Properties predicted by machine learning for known or invented materials (not simulated directly)

an ML model of the study of a defect (r2SCAN, against HSE06's band edges) gives a substitutional Te impurity at the Al site in Na₃Ca₃AlP₄ [P6₃mc] (remark: further charges may be stable) a ΔHf of the defect at EF = E_VBM + Eg/2 in its most favorable growth limit of 2.36 eV.
ML-r2SCAN gives the (10-10) surface of SrAuHg4 [P-6] a surface energy of 0.41 J/m2.
ML-HSE06 gives P4N4Br8 [P42/n] a predicted Eg of 4.44 eV.
ML-r2SCAN gives Fe₄Al₃Si [C2/m] an electrical resistivity at 300 K of 42.3 μΩ-cm.
ML-PBEsol gives Co₃In₈Ga [P422] a ΔHf of -0.04 eV per atom.
ML-r2SCAN predicts that Cu₇Sn₇GeAs₈AuS₈ [C2/m] has a ΔHf of -0.22 eV per atom.
ML-r2SCAN+rVV10 with HSE06 band edges gives a GeSe(001)/InAs(110) stack a band offset VBM(GeSe) − VBM(InAs) of 0.16 eV.
ML-HSE06 + SOC gives Zn0.875Mg0.125S0.4375Se0.3125Te0.25/In0.0625Ga0.9375As0.8125P0.1875 on In0.125Al0.875Sb(001) (remark: this method failed a lab check) a band offset VBM(Zn₀.₈₇₅Mg₀.₁₂₅S₀.₄₃₇₅Se₀.₃₁₂₅Te₀.₂₅) − VBM(In₀.₀₆₂₅Ga₀.₉₃₇₅As₀.₈₁₂₅P₀.₁₈₇₅) of -0.70 eV.
ML-HSE06 predicts that the (10-11) surface plane of CaPtF₆ (calcium hexafluoroplatinate(IV)) [R-3] (from the bulk band edges) has an ionization potential (IP) of 9.33 eV.
ML-r2SCAN predicts that the (001) surface plane of Mg₂Sc₂In₂Ni₃Pd₃ [P2/m] has a vacuum work function of 4.17 eV.
ML-r2SCAN+rVV10 predicts that InRhI₆ [C2] has an effective mass of electrons of 1.50 m₀.
ML-r2SCAN+rVV10 predicts that a neutral S vacancy in Hg₂MgS₃ [Cc] (sulfur-rich environment) has a formation energy E_f of 1.86 eV.